Estimated by a model fitted to DFT

crystal & functional & remark & interfacial work of separation [J/m²] \\
\hline
P63/mmc Ti2AlN(0001)/P63/mmc AgCoO2(0001) interface & ML-predicted r2SCAN+rVV10 & this method failed a lab check: work of separation & 3.11 \\
Pm-3n Nb3Te(111)/P-3m1 Tm2O2S(0001) interface & ML-predicted r2SCAN+rVV10 & this method failed a lab check: work of separation & 2.28 \\
Pm-3m LaB6(111)/Pm-3m LaSn3(111) interface & ML-predicted r2SCAN+rVV10 & - & 1.16 \\
Fm-3m TbTe(100)/Fm-3m YSe(100) interface & ML-predicted r2SCAN+rVV10 & - & 0.56 \\